A fitted model's guesses:

With ML-r2SCAN+U, we obtain for CrV3O8 (C2, monoclinic) a predicted Eg of 0.7 eV. With ML-r2SCAN, we obtain for ZnSnBiPd5S6 (P3m1, trigonal) a shear elastic modulus of 25 GPa.